According to ML-r²SCAN, NiIr2O6 [P321] has a B0 of 247 GPa.

At the ML-r²SCAN level, Sc₂Ag₂Si₃ [Cmcm] shows a B0 of 109 GPa.

At the ML-r²SCAN level, ZrTa2Ag4 [I4/mmm] shows a B0 of 139 GPa.

At the ML-r2SCAN+U+rVV10 level, NiMo₂O₇ [P2/c] shows a B0 of 94 GPa.

At the ML-r²SCAN level, K₄Ti₅O₁₂ [Pm] shows a B0 of 91 GPa.

At the ML-r²SCAN level, MnTi₃S₆ [P1̄] shows a B0 of 61 GPa.

At the ML-r2SCAN+rVV10 level, Sc₂Ga₆Cu₆SiTe₇O₉ [P2₁] shows a B0 of 73 GPa.

According to ML-r²SCAN, Sc₂Al₂ZrN₅ [P3̄m1] has a B0 of 216 GPa.

According to ML-r2SCAN+rVV10, Hg₂ZnTe₃ [Cc] has a B0 of 46.3 GPa.

According to ML-r2SCAN+rVV10, Mg₃Cu₂Ge₅H₁₂F₁₈ [P2₁/m] has a B0 of 27.2 GPa.

According to ML-r2SCAN+U, Mg2Zn3O5 [Immm] has a B0 of 179 GPa.

At the ML-r2SCAN+rVV10 level, CaAl₄NiSn₂AsSe₉ [I4/m] shows a B0 of 38.1 GPa.